Surrogate-model predictions

{"formula": "Cmcm ZrSi(111) on Fm-3m Ir(100)", "xc": "ML-predicted r2SCAN+rVV10", "ideal work of separation (W_sep) [J/m2]": 4.9}
{"formula": "Pm-3n Nb3Pt(110) on Ia-3 In2O3(110)", "xc": "ML-predicted r2SCAN+rVV10", "remark": "this method failed a lab check: work of separation", "ideal work of separation (W_sep) [J/m2]": 3.72}